Machine-learning estimates, not calculations

{"formula": "monoclinic HfO2", "case": "interstitial Mn atom as a nearest neighbour of Sn on the Hf sublattice", "xc": "estimated HSE06", "remark": "shallow levels aren't counted", "(-2/-3) level measured from the valence band maximum [eV]": 4.92}
{"formula": "α-Al2O3", "case": "complex of a Fe atom occupying an Al site and Sb on the Al site", "xc": "ML-predicted HSE06", "remark": "shallow levels aren't counted", "-3/-4 thermodynamic level (from VBM) [eV]": 7.86}
{"formula": "SiGe, ordered as zinc blende (the real alloy is random)", "case": "complex of Ag in place of one Ge atom and Pd replacing a Si atom", "xc": "estimated HSE06", "remark": "shallow levels aren't counted", "(+1/0) level measured from the valence band maximum [eV]": 0.11}
{"formula": "h-BN", "case": "nearest-neighbour configuration of Mn occupying one B site and C at a site normally held by N", "xc": "ML-predicted HSE06", "remark": "shallow levels aren't counted", "+1/0 ionization level above the VBM [eV]": 2.16}
{"formula": "4H-SiC", "sg": "P63mc", "case": "Al on C's site next to interstitial F", "xc": "surrogate HSE06", "remark": "shallow levels aren't counted", "thermodynamic charge transition level (0/-1) from the valence band [eV]": 1.6}
{"formula": "A-La2O3", "case": "Ga_La-Y_La pair", "xc": "ML-HSE06", "remark": "shallow levels aren't counted", "location of ε(+1/0) above the valence band edge [eV]": 0.54}
{"formula": "m-ZrO2", "case": "1NN complex of one W atom in place of a host Zr atom with Mg occupying one Zr site", "xc": "surrogate HSE06", "remark": "shallow levels aren't counted", "position of the -2/-3 level above the VBM [eV]": 5.16}
{"formula": "zinc-blende CdTe", "sg": "F-43m", "case": "S_Te-Cr_i complex", "xc": "ML-estimated HSE06", "remark": "shallow levels aren't counted", "transition level for +2/0 relative to the VBM [eV]": 0.63}
{"formula": "diamond cubic Si", "sg": "Fd-3m", "case": "Fe_i defect adjacent to a single P atom replacing Si", "xc": "ML-estimated HSE06", "remark": "shallow levels aren't counted", "+1/0 level relative to the VBM [eV]": 1.12}
{"formula": "bixbyite In2O3", "sg": "Ia-3", "case": "B on In's site next to Mo on In's site", "xc": "estimated HSE06", "remark": "shallow levels aren't counted", "location of ε(+3/+2) above the valence band edge [eV]": 1.78}
{"formula": "α-quartz SiO2", "sg": "P3221", "case": "nearest-neighbor pair of a zinc atom occupying a silicon site and fluorine replacing an oxygen atom", "xc": "ML-predicted HSE06", "remark": "shallow levels aren't counted", "transition level above valence band (0/-1) [eV]": 1.51}
{"formula": "orthorhombic Si2N2O", "case": "Mg_Si-Sc_Si pair", "xc": "estimated HSE06", "remark": "shallow levels aren't counted", "transition level above valence band (-2/-3) [eV]": 3.22}